Surrogate-model predictions for known or invented materials:

With ML-DFT-r2SCAN, we obtain for orthorhombic Sr3Zn3Si2 (Cmcm) a resistivity times mean free path along best axis of 22 ×10⁻¹⁶ Ω m².

Calculations on BBrCl2 (Cm) with ML-r2SCAN+rVV10 shifted to the HSE06 gap yield an onset of direct absorption at 1 per μm of 6.1 eV.

With ML-DFT-r2SCAN, we obtain for cubic RbEuIrH6 (F-43m) (at 300 K) an isochoric heat capacity of 1.6 MJ/(m³ K).

Calculations on rhombohedral NaDyO2 (R-3m) with ML-DFT-r2SCAN yield a birefringence of 0.19.

With ML-DFT-r2SCAN, we obtain for orthorhombic ScMnCo (Imma) an interband ε2 (1 eV) of 36.

With ML-DFT-r2SCAN, we obtain for hexagonal Ta3WGe4 (P6322) a formation energy with spin-orbit coupling of -0.2 eV/atom.

With ML-r2SCAN+rVV10, we obtain for monoclinic In3Bi2PuS6 (C2/m) an estimated least direct gap of 0.6 eV.

With ML-DFT-r2SCAN, we obtain for tetragonal Ba2CuTiO6 (I4/m) a cohesive energy with spin-orbit coupling of 5.4 eV/atom.

Calculations on tetragonal Eu2IClF2 (P4mm) with ML-r2SCAN shifted to the HSE06 gap yield an efficiency of an ideal solar cell 0.5 μm thick by direct absorption of 1 %.

Calculations on tetragonal RhMgNb2 (I4/mmm) with ML-DFT-r2SCAN yield a least unscreened plasma energy over polarisations of 3.2 eV.

With ML-DFT-r2SCAN, we obtain for hexagonal Zn2WS5 (P61) a hole polaron mass of 1.6 m_e.

Calculations on tetragonal AgCo5Al4 (I4/mmm) with ML-DFT-r2SCAN yield a reflectance (450 nm) of 44 %.